{"formula": "monolayer α-In2Se3 (octahedral In down) on Ag(111)", "xc": "ML-r²SCAN+rVV10", "rigid work of separation [J m-2]": 0.87}
{"formula": "monolayer platinum ditelluride in contact with molybdenum(100)", "xc": "ML-r²SCAN+rVV10", "rigid work of separation [J m-2]": 2.93}
{"formula": "monolayer α-In2Se3 (octahedral indium down) in contact with niobium carbide (100)", "xc": "ML-r²SCAN+rVV10", "rigid work of separation [J m-2]": 0.87}
{"formula": "monolayer molybdenum diselenide in contact with tantalum carbide (100)", "xc": "ML-r²SCAN+rVV10", "rigid work of separation [J m-2]": 0.72}
{"formula": "monolayer titanium trisulfide in contact with cobalt(0001)", "xc": "ML-r²SCAN+rVV10", "rigid work of separation [J m-2]": 2.47}
{"formula": "monolayer antimonene in contact with niobium carbide (100)", "xc": "ML-r²SCAN+rVV10", "rigid work of separation [J m-2]": 0.76}
{"formula": "monolayer platinum disulfide in contact with vanadium(110)", "xc": "ML-r²SCAN+rVV10", "rigid work of separation [J m-2]": 5.02}
{"formula": "monolayer germanium selenide in contact with dicalcium nitride", "xc": "ML-r²SCAN+rVV10", "rigid work of separation [J m-2]": 2.25}
{"formula": "monolayer tungsten diselenide in contact with titanium nitride (100)", "xc": "ML-r²SCAN+rVV10", "rigid work of separation [J m-2]": 0.64}
{"formula": "monolayer germanium monosulfide in contact with copper(110)", "xc": "ML-r²SCAN+rVV10", "rigid work of separation [J m-2]": 1.72}
{"formula": "monolayer SnS on Ti(10-10)", "xc": "ML-r²SCAN+rVV10", "rigid work of separation [J m-2]": 4.80}
{"formula": "monolayer ZrS3 on Tl(10-10)", "xc": "ML-r²SCAN+rVV10", "rigid work of separation [J m-2]": 0.43}
{"formula": "monolayer gallium telluride in contact with thallium(0001)", "xc": "ML-r²SCAN+rVV10", "rigid work of separation [J m-2]": 0.37}
{"formula": "monolayer WSi2N4 in contact with Td-MoTe2", "xc": "ML-r²SCAN+rVV10", "rigid work of separation [J m-2]": 0.27}
{"formula": "monolayer zirconium disulfide in contact with silver(111)", "xc": "ML-r²SCAN+rVV10", "rigid work of separation [J m-2]": 0.85}
{"formula": "monolayer hafnium disulfide in contact with iridium(100)", "xc": "ML-r²SCAN+rVV10", "rigid work of separation [J m-2]": 2.03}
{"formula": "monolayer gallium selenide in contact with gold(111)", "xc": "ML-r²SCAN+rVV10", "rigid work of separation [J m-2]": 0.50}
{"formula": "monolayer α-In2Se3 (tetrahedral In down) on NiSi2(111)", "xc": "ML-r²SCAN+rVV10", "rigid work of separation [J m-2]": 0.29}
{"formula": "monolayer SnO on Pd(111)", "xc": "ML-r²SCAN+rVV10", "rigid work of separation [J m-2]": 2.35}
{"formula": "monolayer GeS on Td-WTe2", "xc": "ML-r²SCAN+rVV10", "rigid work of separation [J m-2]": 0.30}
{"formula": "monolayer SnSe on Ta2Se", "xc": "ML-r²SCAN+rVV10", "rigid work of separation [J m-2]": 0.38}
{"formula": "monolayer platinum ditelluride in contact with zirconium silicon selenide", "xc": "ML-r²SCAN+rVV10", "rigid work of separation [J m-2]": 0.32}
{"formula": "monolayer MoS2 on W(100)", "xc": "ML-r²SCAN+rVV10", "rigid work of separation [J m-2]": 2.83}
{"formula": "monolayer hafnium diselenide in contact with purple plague (111)", "xc": "ML-r²SCAN+rVV10", "rigid work of separation [J m-2]": 0.69}